Approximate values from a learned model for possibly hypothetical materials (not first-principles results)

compound	space group	case	functional	remark	result
cubic KMg6GaO8	Fm-3m	-	ML-r²SCAN	-	electronic contribution to the dielectric constant from r2SCAN 3.12
monoclinic PbCu(LuF4)2	Cm	-	ML-r²SCAN	-	effective mass of electrons 4.8 m₀
tetragonal BVO4	I-4	-	ML-r²SCAN	-	effective mass of electrons 3.8 m₀
film of largely disordered Ru3Y on a-HfO2	-	-	ML-r²SCAN	a learned potential made the glass; this method failed a lab check	effective workfunction Φ_eff 3.89 eV
monoclinic LiY2SbO6	P2_1/c	-	ML-r²SCAN	-	effective mass of holes 3.6 m₀
trigonal Hf2InB3	P-3m1	(0001) surface plane	ML-r2SCAN+rVV10	-	E_vac − EF 4.37 eV
Sn deposited on ZnO(000-1)	-	-	ML-r²SCAN	-	areal energy density of the interface 0.68 J m-2
ScRh3 deposited on AlGaSb2(001)	-	-	ML-r²SCAN	-	areal energy density of the interface -0.19 J m-2
tetragonal MoPd9Ag2	P4/mmm	(102) surface plane	ML-r²SCAN	-	surface formation energy 1.61 J m-2
monoclinic CsLi2Ga2(BO3)3	P2_1/c	-	ML-r²SCAN	without LO-TO splitting	highest Γ-point phonon frequency 1421 cm-1
a-Ta0.42Sc0.31Si0.27O2.06	-	-	ML-r²SCAN	a learned potential made the glass	estimated Eg including tail states 3.89 eV
tetragonal K6Ti3In3Sb4Au9	P-4m2	magnesium atom occupying an indium lattice site, in the growth that favours it most	ML-r2SCAN with HSE06 band edges	further charges may be stable	midgap formation energy 0.35 eV
tetragonal AlAgTe2	P-42_1m	-	ML-r²SCAN	-	estimated VBM–CBM gap 1.32 eV
Ca2NiRh4Sn3	P-4m2	-	ML-r²SCAN	-	ωp 2.76 eV
orthorhombic BaNi2Sn2	Fddd	(001) surface plane	ML-r2SCAN+rVV10	-	surface formation energy 0.90 J m-2
a-Sr0.45Al0.38Hf0.17O1.36	-	-	ML-r2SCAN+rVV10	a learned potential made the glass	density 4.84 g cm⁻³